Output of a DFT surrogate for possibly hypothetical materials.

When LuPd2Si2 (space group I4/mmm) is calculated with ML-r2SCAN, the interband ε2 (3 eV) is 8.0. When Au2 Bi1 Ca2 (space group P4/mbm) is calculated with ML-r²SCAN+rVV10, the interband ε2 (3 eV) is 8.9. We ran ML-r2SCAN on C1 P3 Sc8 Se4 (space group R-3m) and found that its interband ε2 (3 eV) is 8.2. When Ga2 Ir1 Sc8 (space group I4/mmm) is calculated with ML-r2SCAN, the interband ε2 (3 eV) is 11.7. When Ge2 Pt2 Te1 (space group C2/m) is calculated with ML-r2SCAN, the interband ε2 (3 eV) is 14.7. When Cu2 Si1 Zn1 (space group R3m) is calculated with ML-r2SCAN, the interband ε2 (3 eV) is 12.7. We ran ML-r2SCAN on Fe2 Ge1 O1 (space group Fm-3m) and found that its interband ε2 (3 eV) is 11.2. We ran ML-r2SCAN on Be1 Co8 Ga3 Ta3 W1 (space group Pm-3m) and found that its interband ε2 (3 eV) is 26.5. When Ca5Co2Ga (space group I4/mcm) is calculated with ML-r2SCAN, the interband ε2 (3 eV) is 6.97. We ran ML-r2SCAN on Au1 Sc6 Se4 (space group Cmcm) and found that its interband ε2 (3 eV) is 5.02. When Co4 P1 Rh17 Zr5 (space group Cmcm) is calculated with ML-r2SCAN, the interband ε2 (3 eV) is 21.8. We ran ML-r2SCAN on Ca5 Ga4 Sn1 (space group P4/mmm) and found that its interband ε2 (3 eV) is 7.9.